Rough figures, taken from calculations and perturbed at random

approximate DFT (r2SCAN) gives migration of the Br interstitial in zincblende AlAs (singly negative) a 3D migration barrier of 0.22 eV.
approximate hybrid DFT (HSE06) predicts that the F_i–Al_Zr center in monoclinic O2Zr (remark: Al_Zr–F_i can rearrange into a lower defect; F_i can rearrange into a lower defect) has a pairing energy for Fermi level in the middle of the gap (energy released on pairing) of 0.04 eV.
approximate DFT (r2SCAN) gives migration of the Cu interstitial in hexagonal La2O3 (singly positive) a migration energy barrier Em parallel to the (0 0 1) plane of 0.55 eV.
approximate DFT (r2SCAN) gives migration of the Ar interstitial in zincblende TeZn (net charge 0) a 3D migration barrier of 1.24 eV.
approximate hybrid DFT (HSE06) gives the point defect H_i in wurtzite AlN [P63mc] a (+/−) charge transition level above the VBM of 3.21 eV.
approximate hybrid DFT (HSE06) predicts that the Ga_i–Fe_Ga center in hexagonal GaN (remark: Fe_Ga–Ga_i(+3) has rearranged away from the named sites; Fe_Ga–Ga_i(+2) has rearranged away from the named sites) has a (3+/2+) charge transition level above the VBM of 0.14 eV.
approximate hybrid DFT (HSE06) predicts that the W_Hf–Al_Zr center in HfO4Zr [Pc] (ordered mixed crystal) has a pairing energy for Al_Zr^{0} + W_Hf^{2+} -> (Al_Zr–W_Hf)^{2+} (energy released on pairing) of 0.64 eV.
approximate hybrid DFT (HSE06) gives Al on Y's site next to Ge on Y's site in cubic Y2O3 [Ia-3] (remark: some electrons of Al_Y–Ge_Y(-3) may be the host's own) a (−/3−) charge transition level above the VBM of 5.07 eV.
approximate hybrid DFT (HSE06) predicts that F on O's site next to Ti on Hf's site in HfSiO4 [I41/amd] has a (0/−) charge transition level above the VBM of 5.7 eV.
approximate hybrid DFT (HSE06) gives diffusion of Al-site Fe via Al vacancies in θ-Al2O3 (triply negative, unpaired electrons: 5) a migration energy barrier along the [0 1 0] direction of 2.41 eV.
approximate hybrid DFT (HSE06) gives the v_O–B_Be center in wurtzite BeO (remark: B_Be–v_O can rearrange into a lower defect) a pairing energy for Fermi level in the middle of the gap (energy released on pairing) of 0.28 eV.
approximate hybrid DFT (HSE06) predicts that migration of the Be interstitial in hexagonal BN (doubly positive) has a migration energy barrier Em parallel to the (0 0 1) plane of 0.86 eV.
approximate hybrid DFT (HSE06) predicts that migration of the vanadium interstitial in bixbyite In2O3 (triply positive, unpaired electrons: 2) has a 3D migration barrier of 1.86 eV.
approximate hybrid DFT (HSE06) gives Sn on Hf's site next to W on Hf's site in monoclinic HfO2 [P21/c] (remark: some electrons of W_Hf(-3) may be the host's own) a pairing energy for Fermi level at the conduction band minimum (energy released on pairing) of -0.88 eV.
approximate DFT (r2SCAN) gives migration of the B interstitial in hcp Ru a migration energy barrier along the [0 0 1] direction of 2.12 eV.
approximate hybrid DFT (HSE06) predicts that the Zn_Si–In_Si center in c-Si has a pairing energy for neutral defects (energy released on pairing) of 1.33 eV.
approximate hybrid DFT (HSE06) predicts that the H_i–Mg_Zn center in GaInO4Zn [P2/m] (ordered mixed crystal) has a pairing energy for Mg_Zn^{0} + H_i^{+} -> (Mg_Zn–H_i)^{+} (energy released on pairing) of 0.05 eV.
approximate hybrid DFT (HSE06) gives Be on In's site next to a vacancy of P in zinc-blende InP [F-43m] a (2+/0) charge transition level above the VBM of 0.29 eV.
approximate hybrid DFT (HSE06) gives the H_i–Si_Sc center in bixbyite O3Sc2 a pairing energy for Si_Sc^{+} + H_i^{-} -> (Si_Sc–H_i)^{0} (energy released on pairing) of 0.19 eV.
approximate hybrid DFT (HSE06) predicts that the In_Cd–As_Te center in cubic CdTe has a pairing energy for As_Te^{-} + In_Cd^{+} -> (As_Te–In_Cd)^{0} (energy released on pairing) of 0.36 eV.
approximate DFT (r2SCAN) gives diffusion of Mg-site Cu via Mg vacancies in rocksalt MgO (doubly negative, unpaired electrons: 1) (remark: The lowest form has the vacancy as far from the guest as the definition allows, so they may repel, and be kept together only by the definition) a 3D migration barrier of 2.15 eV.
approximate DFT (r2SCAN) gives migration of the Mg interstitial in rhombohedral AlLaO3 (doubly positive) (remark: 2 of the search's elastic bands or relaxations gave no result, which could hide a lower path) a 3D migration barrier of 0.45 eV.
approximate hybrid DFT (HSE06) predicts that N on O's site next to Zn on Cu's site in Cu2O [Pn-3m] has a pairing energy for N_O^{-} + Zn_Cu^{+} -> (N_O–Zn_Cu)^{0} (energy released on pairing) of 1.08 eV.
approximate DFT (r2SCAN) gives migration of the Zn interstitial in tetragonal O3SrTi (doubly positive) a 3D migration barrier of 0.71 eV.
approximate hybrid DFT (HSE06) predicts that the Si_As–Mg_Ga center in zincblende AsGa has a pairing energy for Mg_Ga^{-} + Si_As^{-} -> (Mg_Ga–Si_As)^{2-} (energy released on pairing) of -0.86 eV.
approximate DFT (r2SCAN) gives diffusion of O-site Cl via O vacancies in rutile O2Sn (triply positive) a 3D migration barrier of 2.1 eV.
approximate hybrid DFT (HSE06) predicts that F on S's site next to P on S's site in 2H-MoS2 [P63/mmc] has a pairing energy for Fermi level in the middle of the gap (energy released on pairing) of 0.6 eV.
approximate hybrid DFT (HSE06) gives the v_O–Sc_Ce center in fluorite CeO2 a (2+/+) charge transition level above the VBM of 0.55 eV.
approximate hybrid DFT (HSE06) predicts that the Sn_Ge–S_Ge center in Ge-I has a pairing energy for S_Ge^{+} + Sn_Ge^{0} -> (S_Ge–Sn_Ge)^{+} (energy released on pairing) of 0.71 eV.
approximate hybrid DFT (HSE06) gives the F_i–Sc_Si center in 4H-CSi a pairing energy for Fermi level at the valence band maximum (energy released on pairing) of 1.39 eV.
approximate DFT (r2SCAN) predicts that diffusion of W-site vanadium via W vacancies in bcc W has a 3D migration barrier of 2.12 eV.
approximate hybrid DFT (HSE06) predicts that F on O's site next to interstitial O in β-Ga2O3 [C2/m] (remark: the host may rearrange around F_O–O_i(+1); F_O–O_i(-1) has rearranged away from the named sites) has a (+/−) charge transition level below the CBM of 2.24 eV.